Machine-learned estimates follow: all values approximate what the named method would give, and none is a calculation or measurement. Some random noise has been added.

Question: For diamond cubic Si (Fd-3m) containing an extra Al atom between lattice sites attached to a vacant site bordered by three As in substitutional positions (remark: all defects neutral), what is the binding energy of the added interstitial in ML-HSE06 hybrid DFT? Answer: 4.8 eV.
At the ML-r2SCAN meta-GGA level, the segregation energy for an interface between PtSi (MnP type) and Ge(110) containing one P atom in place of a host Ge atom (remark: an idealized interface) is -1.5 eV.
ML-r2SCAN+rVV10 puts the relaxed work of separation for the Ag(001)/Si-terminated V3Si(111) boundary decorated with C at an areal density of 3.5 nm^-2 (remark: this method has passed no lab check, and failed one on pairs that react) at 1.96 J m-2.
For the TiN(001)/zinc blende-type SiC(110) stack with 7.5 atoms/nm² of F between the layers (remark: this method failed its lab check), we find the ML-r2SCAN+rVV10 relaxed work of separation (impurity left on the energetically preferred surface) to be 1.7 J m-2.
For the binding energy (positive if they attract) (between neutral defects) for a V_Ga-Bi_Ga pair in InGaZnO4 (P2/m, No. 10, an ordered alloy), the ML-HSE06 hybrid DFT value is 3.9 eV.
Our ML-r2SCAN meta-GGA estimate of the segregation energy (final minus initial energy as the dopant leaves the semiconductor interior for the best interface site) for the Ti_i defect located at the Ge(100)/Pt2Ge boundary (remark: an idealized interface) is -2.9 eV.
The ML-HSE06 hybrid DFT result for the binding energy Eb (neutral pair from neutral constituents, energy cost of separating the pair) of the Re-Be pair (ReHf–BeHf) in HfO₂ (Pca2₁) is 1.8 eV.
In the case of a cluster of four Sb substituted next to a vacancy in diamond cubic elemental silicon (Fd-3m, cubic) with an interstitial Ru atom attached, the interstitial trapping energy (energy before capture minus energy after, neutral charge states throughout) from ML-HSE06 hybrid DFT is 1.5 eV.
In the ML-HSE06 hybrid DFT description of a vacancy–Cr defect pair (V_O–Cr_i) in ordered Hf0.5Zr0.5O2 (Pc, no. 7, alloy in an ordered configuration), the binding energy Eb (neutral defects, > 0 is attractive) is 1.5 eV.
Our ML-r2SCAN meta-GGA estimate of the dopant segregation energy for a substitutional As atom at the plane of contact between TiSi and SiGe(110) (remark: an idealized interface) is about -0.9 eV.
The ML-HSE06 hybrid DFT functional places the binding energy (positive if they attract) (between neutral defects) for an iron interstitial paired with a bismuth atom occupying an arsenic lattice site (Fe_i–Bi_As) in CuAu-I ordered In0.5Ga0.5As (P-4m2, an ordered alloy) at 0.4 eV.
What does ML-r2SCAN meta-GGA give for the segregation energy (final minus initial energy as the dopant leaves the semiconductor interior for the best interface site) of the YB2/Si(100) heterointerface hosting Zr at an interstitial site (remark: an idealized interface)? -2.3 eV.
Estimated dopant segregation energy (best interface site relative to the semiconductor interior, negative if the interface is preferred) for an extra Mo atom between lattice sites sitting between the Ir2Si film and the SiGe(100) surface (remark: an idealized interface) (ML-r2SCAN meta-GGA): -1.7 eV.
For a system consisting of substitutional Bi in the interfacial region of YNi/Ge(110) (remark: an idealized interface), the ML-r2SCAN meta-GGA segregation energy (final minus initial energy as the dopant leaves the semiconductor interior for the best interface site) is -1.3 eV.
